Machine-learning estimates, not calculations

## wurtzite AlN in P63mc, B on Al's site next to Re on Al's site
estimated hybrid DFT (HSE06) results
remark: shallow levels aren't counted
trap level E<sub>t</sub> − E<sub>v</sub> (+2/+3): 0.62 eV